Surrogate-model predictions

Q: What does surrogate r2SCAN+rVV10 give for the Pd$_{20}$Te$_{7}$ (11$\bar{2}$0) [R$\bar{3}$]/FePt (100) [P4/mmm] interface?
A: The separation work is 3.2 J m⁻².

Q: What does surrogate r2SCAN+rVV10 give for the SrSiO$_{3}$ (11$\bar{1}$) [C2/c]/Pb$_{2}$O$_{3}$ (10$\bar{2}$) [P2$_{1}$/c] interface?
A: The separation work is 0.7 J m⁻².

Task: estimate the surrogate r2SCAN+rVV10 result for the VH$_{2}$ (111) [Fm$\bar{3}$m]/Ar (111) [Fm$\bar{3}$m] interface (remark: this method failed a lab check: work of separation).
Answer: separation work 0.2 J m⁻²

Task: estimate the surrogate r2SCAN+rVV10 result for P42/mnm IrO2(101) on P63/m PrBr3(10-10) (remark: this method failed a lab check: work of separation).
Answer: separation work 0.8 J m⁻²

Q: What does surrogate r2SCAN+rVV10 give for a Sb (0001) coating on Al$_{2}$O$_{3}$ (11$\bar{2}$0) (corundum type) (remark: this method failed a lab check: a work of adhesion's change between two substrates)?
A: The ideal work of separation (W$_{sep}$) is 0.3 J m⁻².

Q: What does surrogate r2SCAN+rVV10 give for the LaMg$_{2}$ (110) [Fd$\bar{3}$m]/Zr$_{2}$InN (0001) [P6$_{3}$/mmc] interface?
A: The separation work is 2.4 J m⁻².

Q: What does surrogate r2SCAN+rVV10 give for the PdCoO$_{2}$ (0001) [R$\bar{3}$m]/ScAlN$_{2}$ (100) [Pmc2$_{1}$] [wurtzite (11-20)] interface (remark: this method failed a lab check: work of separation)?
A: The separation work is 3.4 J m⁻².

Task: estimate the surrogate r2SCAN+rVV10 result for the BaGeO$_{3}$ (001) [P2$_{1}$2$_{1}$2$_{1}$]/BaWO$_{4}$ (101) [I4$_{1}$/a] interface.
Answer: separation work 0.7 J m⁻²